Estimated by a model fitted to DFT

monoclinic HfO2, La substituting for Hf paired with P at a Hf site by ML-HSE06 (remark: shallow levels aren't counted) => location of ε(0/-2) above the valence band edge 4.34 eV
3C-SiC, single Sn atom replacing C paired with substitutional P on the C site at nearest-neighbour distance by ML-estimated HSE06 => binding energy (positive if they attract) (P_C(+1) + Sn_C(+1) → P_C–Sn_C(+2)) -0.42 eV
w-AlN, nearest-neighbour configuration of Mn substituting for Al and a single Hf atom replacing Al by ML-estimated HSE06 => binding energy with pair and constituents neutral 3.4 eV